Machine-learning estimates, not calculations

We ran ML-estimated r2SCAN+rVV10 on P63/mmc Hf(0001) on P6/mmm SrAg5(10-10) and found that its work per unit area to separate the interface into two free surfaces is 2.6 J/m2.

We ran ML-estimated r2SCAN+rVV10 on a MgF2(100)/YPO4(100) junction and found that its work per unit area to separate the interface into two free surfaces is 0.76 J/m2.

We ran ML-estimated r2SCAN+rVV10 on a ScS(100)/Au(110) junction and found that its work per unit area to separate the interface into two free surfaces is 1.8 J/m2.

When a TaN(11-20) [P-6m2]/SrHCl(001) junction is calculated with ML-estimated r2SCAN+rVV10 (remark: this method failed a lab check: work of separation), the work per unit area to separate the interface into two free surfaces is 0.51 J/m2.